Estimated by a model fitted to DFT

{"compound": "cubic Li2AgSb (100) with a cubic V (100) overlayer", "method": "ML-estimated r2SCAN+rVV10", "remark": "this method failed a lab check: work of separation", "interfacial work of separation [J m⁻²]": 2}